Surrogate-model predictions

compound	functional	remark	work of separation [J/m²]
hexagonal Ti(0001)/cubic TiN(100) junction	ML-predicted r²SCAN+rVV10	-	3.38
hexagonal VP(10-10)/cubic YH2(110) junction	ML-predicted r²SCAN+rVV10	-	1.76
MAX-phase V2GaC(0001)/orthorhombic SrCO3(100) junction	ML-predicted r²SCAN+rVV10	this method failed a lab check: work of separation	1.53
P4/mbm Nb3Si2(110) on P-4m2 AlGaAs2(100) [zincblende (110)]	ML-predicted r²SCAN+rVV10	this method failed a lab check: work of separation	2.72
CuAu(101)/Mo-terminated Mo3Si(001)	ML-predicted r²SCAN+rVV10	this method has passed no lab check, and failed one on pairs that react	3.17
orthorhombic Y3Ge5(011)/orthorhombic LaRh(010) junction	ML-predicted r²SCAN+rVV10	-	2.19
hexagonal TiB2(10-12)/hexagonal K3Bi(10-11) junction	ML-predicted r²SCAN+rVV10	this method failed a lab check: work of separation	1.41
cubic LaRh2(100)/hexagonal Ni3N(0001) junction	ML-predicted r²SCAN+rVV10	-	3.37
α-Pa(110)/tetragonal SrGa4(112) junction	ML-predicted r²SCAN+rVV10	-	2.25
I4/mcm Hf2Si(101) on I-4 Zr3Te(110)	ML-predicted r²SCAN+rVV10	-	3.61
orthorhombic CaBr2(110)/hexagonal BeO(10-10) junction	ML-predicted r²SCAN+rVV10	-	0.27
Sn(100)/N-terminated Ti3AlN(111)	ML-predicted r²SCAN+rVV10	this method has passed no lab check, and failed one on pairs that react	1.55
P212121 ZnO2H2(010) on I4/mmm Sr4As2O(101)	ML-predicted r²SCAN+rVV10	-	1.76
cubic SnTe(100)/rhombohedral B6As(10-11) junction	ML-predicted r²SCAN+rVV10	-	1.41
hexagonal Dy(10-10)/perovskite Ti3AlC(110) junction	ML-predicted r²SCAN+rVV10	-	3.17
rhombohedral ZnPdF6(0001)/hexagonal MoS2(0001) junction	ML-predicted r²SCAN+rVV10	-	0.39
B2 TbMg(100)/D0a TaNi3(001) junction	ML-predicted r²SCAN+rVV10	-	3.48
I4/mmm Sr4As2O(001) on P-31m CdAs2O6(10-12)	ML-predicted r²SCAN+rVV10	-	2.07
scheelite CaWO4(101)/rhombohedral B6P(01-12) junction	ML-predicted r²SCAN+rVV10	-	1.05
hexagonal Be(0001)/cubic Fe3O4(100) junction	ML-predicted r²SCAN+rVV10	-	2.08
β-Mn-type Mo3Al2C(100)/NaTl-type LiGa(100) junction	ML-predicted r²SCAN+rVV10	-	3
hexagonal NbSe2(0001)/tetragonal AgInSe2(101) junction	ML-predicted r²SCAN+rVV10	this method failed a lab check: work of separation	0.29
Pm-3m Rb3AuO(110) on P21/c NdS2(100)	ML-predicted r²SCAN+rVV10	-	0.51
R-3m KSmS2(10-11) on I-42d CuAlS2(110)	ML-predicted r²SCAN+rVV10	-	0.42
P63/mmc Mg(10-10) on Fm-3m Pt(111)	ML-predicted r²SCAN+rVV10	-	3.74
Im-3m Nb(110) on I4/mcm CuAl2(101)	ML-predicted r²SCAN+rVV10	-	3.44
cubic SrHg(100)/cubic Ca(111) junction	ML-predicted r²SCAN+rVV10	-	1.46
P31c Si3N4(10-10) on F-43m BP(110)	ML-predicted r²SCAN+rVV10	-	3.44
tetragonal CuAl2(101)/bcc W(111) junction	ML-predicted r²SCAN+rVV10	-	4.29
orthorhombic PtSi(011)/hexagonal Hf2S(10-10) junction	ML-predicted r²SCAN+rVV10	-	2.6
CoAl(110)/WSi2(110)	ML-predicted r²SCAN+rVV10	this method has passed no lab check, and failed one on pairs that react	4.11
cubic TaN(100)/orthorhombic CaTiO3(001) junction	ML-predicted r²SCAN+rVV10	this method failed a lab check: work of separation	1.82